compound & functional & remark & static dielectric constant \\
\hline
amorphous Si54Fe25Ba21 oxynitride with 58% N & ML-r²SCAN & a learned potential made the glass & 11.5 \\
amorphous Al2O3-HfO2-P2O5-ZrO2 (molar ratio 39.8:34.4:16.4:9.4) & ML-r²SCAN & a learned potential made the glass & 9.5 \\
amorphous S57Si43 & ML-r²SCAN & a learned potential made the glass & 5.72 \\
amorphous Ta2O5-HfO2-TiO2-ZrO2 (molar ratio 40.8:33.8:14.1:11.3) & ML-r²SCAN & a learned potential made the glass & 19.4 \\
amorphous SiO2-ZrO2 (37 mol% ZrO2, balance SiO2) & ML-r²SCAN & a learned potential made the glass & 7.9 \\
amorphous Co87Zn13 oxide & ML-r²SCAN & a learned potential made the glass & 13.5 \\
amorphous La34Sc28Ta24In14 oxide & ML-r²SCAN & a learned potential made the glass & 21.6 \\
amorphous Al2O3-Nb2O5-Sc2O3 (molar ratio 53:32:15) & ML-r²SCAN & a learned potential made the glass & 14.8 \\
amorphous ZrO2-Al2O3-Y2O3-SrO (molar ratio 49.3:17.3:16:17.3) & ML-r²SCAN & a learned potential made the glass & 16.9 \\
amorphous Ge91Y9 oxide & ML-r²SCAN & a learned potential made the glass & 7.11 \\
amorphous HfO2-SiO2-Lu2O3-Al2O3 (molar ratio 55.4:31.6:7.3:5.6) & ML-r²SCAN & a learned potential made the glass & 12.0 \\
amorphous N55B42C3 (3.114 g/cc) & ML-r²SCAN & a learned potential made the glass & 7.8 \\